Formula; Space group; Theory; vt [km s⁻¹]
LiNi2AsO6; P1; ML-r2SCAN+U; 4.06